Crystal, Symmetry, Theory, Electronic polarisability [Å³ per formula unit]
Tl4PbI6, P4/mnc, ML-r²SCAN and r²SCAN+rVV10, 64